Rough figures, taken from calculations and perturbed at random.

The VBO (In2Se3-oct − MoSe2) that approximate r2SCAN+rVV10 with HSE06 band edges assigns to the MoSe2/In2Se3-oct vdW heterojunction (remark: this method failed a lab check: barrier for holes) is -1.2 eV.
The table lists the approximate hybrid DFT (HSE06) binding energy Eb (> 0 is attractive) for Al_Si[0] + Mg_Si[+1] ⇌ (Al_Si–Mg_Si)[+1] for the aluminum–magnesium complex (Al_Si–Mg_Si) in α-quartz SiO2 (remark: the host may rearrange around Al_Si–Mg_Si(+1); the host may rearrange around Mg_Si(+1); a lower state of Mg_Si(+1) may be missing) as 1.9 eV.
The (+1/+2) thermodynamic transition level above the valence band edge for the selenium–tin complex (Se_Si–Sn_Si) in Si, according to approximate hybrid DFT (HSE06), is about 0.25 eV.
The approximate DFT (r2SCAN) value of the migration barrier along [0 1 0] for sulfur interstitial migration in Al2O3 (C2/m, monoclinic, θ-phase, neutral) is 0.37 eV.
Going by approximate hybrid DFT (HSE06), the ΔE_seg (GaAs bulk → interface) for antimony occupying the arsenic site at the boundary between the Al0.25Ga0.75As layer and the underlying GaAs(001) (1.56×10¹⁴/cm²) should be about 0.01 eV.
If you need the binding energy Eb (> 0 is attractive) for EF at the CBM for the niobium–vacancy complex (Nb_Sn–V_O) in cassiterite (SnO2), approximate hybrid DFT (HSE06) gives about -0.8 eV.
For a system consisting of the chlorine–yttrium complex (Cl_O–Y_Al) in corundum (Al2O3), the approximate DFT (r2SCAN) lowest energy found at a separation of 3.56 Å relative to the nearest-neighbor pair (charge state +1) is 0.37 eV.
